Estimates, from a fitted model

For each compound: ML-estimated formation enthalpy per atom [eV/atom]; ML-estimated average volume per atom [Å³]
ThSi2O6 is -3.5 13.2
PaAlO4 is -3.7 12.2
HoPu2Mn10 is -0.15 15.7
Th5Si3 is -0.72 26
USn4 is -0.28 26
ThRu5 (P6/mmm) is -0.09 16.6
Cs4U2CdIn2Se12 is -1.2 33
AmH3 is -0.55 10.3
Am2C2O2 is -2.0 14.6
K2NpTlPdSe12 is -0.63 28
PaGa3 is -0.44 19.2
O4CaU is -3.4 13.3
NpSiS is -1.3 20
ThV6SeO16 is -2.5 12.6
ThPd2 (Fd-3m) is -0.9 20
PuZr2Se5O17 is -1.9 14.8
BaUS4 is -1.8 25
MgTh is -0.06 29
PoS2 is -0.05 26
Dy6UO12 is -3.8 14.3